# Predictions of a model fitted to DFT for possibly hypothetical materials

At the ML-r2SCAN+rVV10 level, the interface between vanadium(110) and rock salt-type zirconium carbide (001) (remark: this method failed a lab check) shows a work of separation of 3.59 J/m².
At the ML-r2SCAN+rVV10 level, the interface between chromium(110) and Si-ended W5Si3-type pentatungsten trisilicide (110) (remark: this method failed a lab check) shows a work of separation of 3.98 J/m².
According to ML-r2SCAN+rVV10, TiN(001) on LaOBr(001) (matlockite structure) (remark: this method failed a lab check) has a work of separation of 0.32 J/m².
At the ML-r2SCAN+rVV10 level, the interface between Cu3Au(111) and Ga-ended 211 MAX-type Ti2GaC(0001) (remark: this method failed a lab check) shows a work of separation of 2.87 J/m².
At the ML-r2SCAN+rVV10 level, NiAl(110) on Ta2C(01−11) (anti-CdI2 structure) (remark: this method failed a lab check) shows a work of separation of 3.32 J/m².
According to ML-r2SCAN+rVV10, the interface between copper(001) and FeSi-type rhodium silicide (110) (remark: this method failed a lab check) has a work of separation of 3.00 J/m².
According to ML-r2SCAN+rVV10, the interface between iron(110) and orthorhombic perovskite-type sodium tantalate (120) (remark: this method failed a lab check) has a work of separation of 1.42 J/m².
At the ML-r2SCAN+rVV10 level, the interface between bismuth(0001) and rutile-type iridium oxide (100) (remark: this method failed a lab check) shows a work of separation of 1.43 J/m².
At the ML-r2SCAN+rVV10 level, the interface between cadmium(0001) and β-NaFeO2-type lithium gallate (100) (remark: this method failed a lab check) shows a work of separation of 1.18 J/m².
According to ML-r2SCAN+rVV10, the interface between molybdenum(110) and Sr-ended orthorhombic perovskite-type strontium stannate (010) (remark: this method failed a lab check) has a work of separation of 1.14 J/m².
At the ML-r2SCAN+rVV10 level, the interface between hafnium(0001) and C-ended tungsten carbide-type tungsten carbide (0001) (remark: this method failed a lab check) shows a work of separation of 6.59 J/m².
At the ML-r2SCAN+rVV10 level, the interface between CuAu(101) and ruthenium diboride-type osmium diboride (110) (remark: this method failed a lab check) shows a work of separation of 2.87 J/m².